Calculated results with some random noise added

approximate HSE06 run on monoclinic HfO2, Sc on Hf's site next to a vacancy of O finished: energy lowering upon pairing, Sc_Hf(-1) + v_O(+1) → Sc_Hf–v_O(0) = 0.64 eV